# Machine-learning estimates for known or invented materials

Compound & Symmetry & Case & Functional & Result \\
\hline
(10-10) Gd$_{3}$UO$_{4}$Cl$_{4}$ surface & P3m1 & - & ML-r²SCAN & E$_{ads}$ of CO (r2SCAN) -0.95 eV \\
(011) Ba$_{2}$CaAl$_{2}$Ge$_{2}$ surface & Immm & - & an ML model of the study of adsorption in HSE06+D4 (starting from r²SCAN's structures) & ΔE$_{ads}$ of O (HSE06-D4) -1.91 eV \\
(11-20) Y$_{6}$NiSb$_{2}$ surface & P-62m & - & ML-RPBE & DFT (RPBE) adsorption energy for H* -1.03 eV \\
(011) Na$_{3}$H$_{3}$Ir$_{2}$Rh surface & Cm & - & ML-BEEF-vdW, on RPBE's structures & ΔE_CO* (BEEF-vdW) -2.00 eV \\
(110) fcc Sm surface & - & - & ML-BEEF-vdW, on RPBE's structures & ΔE_CO* (BEEF-vdW) -2.33 eV \\
(20-25) Sc$_{2}$Mg$_{2}$Si$_{2}$Te surface & R3m & - & ML-RPBE & DFT (RPBE) adsorption energy for N* -0.56 eV \\
(010) Bi$_{3}$AlO$_{6}$ surface & Cmc2$_{1}$ & - & an ML model of the study of adsorption in HSE06 (starting from r²SCAN's structures) & adsorption energy E$_{ads}$ of H at the HSE06 level 0.20 eV \\
(301) V$_{12}$NiAl$_{3}$ surface & Pmmm & - & ML-RPBE & DFT (RPBE) adsorption energy for C* 0.38 eV \\
(112) MnFe$_{4}$Ge$_{6}$ surface & I-42m & - & ML-RPBE & DFT (RPBE) adsorption energy for O* -0.01 eV \\
ScWGe2 & I4/mmm & (103) surface & ML-r²SCAN & E$_{ads}$ of OH (r2SCAN) -1.74 eV \\
NbV2O7 & Pa-3 & (201) surface & ML-RPBE & DFT (RPBE) adsorption energy for H* -0.43 eV \\
(112) Rh$_{2}$MoGa surface & I4/mmm & - & ML-RPBE & DFT (RPBE) adsorption energy for S* -1.84 eV \\
(010) Pt$_{12}$In$_{6}$TaTe$_{12}$ surface & P2$_{1}$/m & - & ML-RPBE & OOH adsorption energy (RPBE) 3.56 eV \\
(111) LaSc$_{3}$O$_{6}$ surface & Ia-3 & - & an ML model of the study of adsorption in HSE06+D4 (starting from r²SCAN's structures) & ΔE$_{ads}$ of F (HSE06-D4) 0.48 eV \\
(0001) Ba$_{3}$IrPt surface & R-3m & - & ML-RPBE & DFT (RPBE) adsorption energy for H* -0.27 eV \\
LiMg8Au6 & R-3 & (11-20) surface & an ML model of the study of adsorption in HSE06+D4 (starting from r²SCAN's structures) & ΔE$_{ads}$ of O (HSE06-D4) -1.15 eV \\
(010) Ca$_{3}$Ir$_{3}$Pd$_{6}$Ru$_{3}$C$_{10}$ surface & Pmmn & - & ML-r²SCAN & E$_{ads}$ of OH (r2SCAN) -1.31 eV \\
MgHfO3 & R-3c & (11-20) surface & an ML model of the study of adsorption in HSE06+D4 (starting from r²SCAN's structures) & CO adsorption energy (HSE06+D4) -0.72 eV \\
FePo2 & P-3m1 & (10-12) surface & ML-r²SCAN & ΔE_O* (r2SCAN) 1.41 eV \\
(001) Pd$_{5}$ZnSi surface & P4/mmm & - & ML-r²SCAN & ΔE_H* (r2SCAN) -0.42 eV \\
(001) Sr$_{2}$NiGe surface & Amm2 & - & ML-RPBE & DFT (RPBE) adsorption energy for C* 2.63 eV \\
(100) Mo$_{3}$Ir$_{5}$ surface & Amm2 & - & ML-r²SCAN & ΔE_O* (r2SCAN) -0.96 eV \\
(001) LaTc$_{2}$Ge$_{2}$ surface & I4/mmm & - & an ML model of the study of adsorption in HSE06+D4 (starting from r²SCAN's structures) & ΔE$_{ads}$ of Cl (HSE06-D4) -2.45 eV \\
(110) Sc$_{2}$MgCo surface & P4/mmm & - & an ML model of the study of adsorption in HSE06 (starting from r²SCAN's structures) & adsorption energy E$_{ads}$ of H at the HSE06 level -1.03 eV \\